Source of all values: a machine-learned model estimating the named method's output, not calculations or measurements. Some random noise has been added.

As for a complex of a single C atom replacing Ge and substitutional Ag on the Ge site at nearest-neighbour separation in SiGe (remark: all defects neutral), the binding energy with estimated HSE06 comes out at 0.3 eV.
For a system consisting of the Sn(100)/Hf-ended SrHfO3(101) (orthorhombic perovskite structure) interface with 1.5e14 atoms/cm² of O (remark: not checked against measurements), the estimated r2SCAN relaxed separation work (lower of the values for leaving the impurity on the film or on the substrate) is about 0.63 J/m2.
Checked the estimated HSE06 binding energy (energy released when two neutral defects form a neutral pair) for a substitutional Sn atom as a nearest neighbour of Sc at a site normally held by Si in silicon and got 0.41 eV.
Based on estimated HSE06, the attachment energy (one extra neutral interstitial joining a neutral cluster, positive if bound) for a cluster of four Al substituted next to a vacancy in silicon after capturing W at an interstitial site is estimated at 2.40 eV.
Modelling the F_i defect added to a vacant site bordered by two Bi in substitutional positions in silicon (remark: all defects neutral) with estimated HSE06, one finds that the interstitial trapping energy is about 2.3 eV.
The estimated r2SCAN+rVV10 functional places the relaxed adhesion energy (work per area to split the interface, minimized over which surface keeps the impurity) for Cu(001) on Sb2O3(100) (valentinite structure) with 9.8e14 C atoms per square centimetre where the two meet (remark: this method failed a lab check: a work of adhesion's change between two substrates) at about 0.4 J/m2.
Going by estimated HSE06, the neutral binding energy (referenced to the two isolated neutral defects, positive if pairing is favoured) for the nearest-neighbour configuration of one O atom in place of a host Si atom and a single Fe interstitial in SiGe, ordered as zinc blende (the real alloy is random) should be about 1.5 eV.
With the estimated r2SCAN functional, the best-site segregation energy for an extra Ag atom between lattice sites in the interfacial region of Ag/Ge(111) (remark: an idealized interface) works out to -1.1 eV.
